Properties predicted by machine learning for real and hypothetical materials (not calculations):

According to ML-r2SCAN+rVV10 with HSE06 band edges, a trigonal PtSe$_{2}$ (0001) contact on orthorhombic SrY$_{2}$O$_{4}$ (001) (remark: this method failed a lab check) has an electron Schottky barrier of 3.43 eV.